{"compound": "a-Sn₀.₈Ti₀.₁₁Pb₀.₀₉O₁.₉₁", "method": "ML-r2SCAN", "remark": "a learned potential made the glass", "ε(0)": 16}